| Crystal | Symmetry | Theory | Density of states at the Fermi energy [per eV per atom] |
|---|---|---|---|
| CaPd4GeSn2 | R-3m | ML-r2SCAN meta-GGA | 0.39 |
| Tb2Zr8Si3SbTe4 | P4/mmm, tetragonal | ML-r2SCAN meta-GGA | 0.37 |
| Fe4CuSi2Pd4 | C2/m, monoclinic | ML-r2SCAN meta-GGA | 0.44 |
| Mo3GaTa | Cmcm | ML-r2SCAN meta-GGA | 0.51 |
| Y6Mn2S3Se | C2/m, monoclinic | ML-r²SCAN+rVV10 | 0.43 |
| YB4 | Cmcm, orthorhombic | ML-r2SCAN meta-GGA | 0.11 |
| Zr2ZnIn3 | I-4m2, tetragonal | ML-r²SCAN+rVV10 | 0.37 |
| ScNi4Zn | P-6m2, hexagonal | ML-r2SCAN meta-GGA | 0.7 |
| CaAuGa4 | Cmcm, orthorhombic | ML-r2SCAN meta-GGA | 0.25 |
| ScFeIr2 | Pmmm, orthorhombic | ML-r2SCAN meta-GGA | 0.30 |
| YRu3P | I4mm, tetragonal | ML-r2SCAN meta-GGA | 0.55 |
| Ta4Mo3Pt | Pmmm, orthorhombic | ML-r2SCAN meta-GGA | 0.53 |
| YSc2CuN | P4/mmm, tetragonal | ML-r2SCAN meta-GGA | 0.61 |
| YNiBiO | P4/nmm, tetragonal | ML-r2SCAN meta-GGA | 0.47 |
| CuTa4S8 | R-3m, rhombohedral | ML-r2SCAN meta-GGA | 0.44 |
| Zr2Ta3Zn6Ni9Pd10 | Cmm2, orthorhombic | ML-r2SCAN meta-GGA | 0.40 |